Compound	Functional	Remark	Electron barrier [eV]
WRh3 on 4H-SiC(000-1)	ML-r2SCAN with HSE06 band edges	this method failed a lab check	1.19
PdGe/In₂AsP (001) contact	ML-r2SCAN with HSE06 band edges	this method failed a lab check	0.04
YGa6 on AlGaSb2(110)	ML-r2SCAN with HSE06 band edges	this method failed a lab check	0.40
IrTe₂/c-BN (001) contact	ML-r2SCAN with HSE06 band edges	this method failed a lab check	3.42
ZrRh₃/α-Ga₂O₃ (0001) contact	ML-r2SCAN with HSE06 band edges	this method failed a lab check	0.53
CaMg₂/ZnSe (001) contact	ML-r2SCAN with HSE06 band edges	this method failed a lab check	0.26
Fe/6H-SiC (0001) contact	ML-r2SCAN with HSE06 band edges	this method failed a lab check	1.11
ScZn/SiGe (110) contact	ML-r2SCAN with HSE06 band edges	this method failed a lab check	0.46
Cr3Ga on CdTe(001)	ML-r2SCAN with HSE06 band edges	this method failed a lab check	0.43
Nb₃Ga₂/F-terminated diamond (111) contact	ML-r2SCAN with HSE06 band edges	this method failed a lab check	0.58
TiB/diamond (110) contact	ML-r2SCAN with HSE06 band edges	this method failed a lab check	4.32
LaZn5 on H-terminated diamond(110)	ML-r2SCAN with HSE06 band edges	this method failed a lab check	4.57
RhGe/Ge (111) contact	ML-r2SCAN with HSE06 band edges	this method failed a lab check	0.67
YGa₂/GaN (000-1) contact	ML-r2SCAN with HSE06 band edges	this method failed a lab check	0.57
Nb₄N₅/CdZnTe₂ (001) contact	ML-r2SCAN with HSE06 band edges	this method failed a lab check	0.77
Pt on AlGaN2(000-1)	ML-r2SCAN with HSE06 band edges	this method failed a lab check	2.13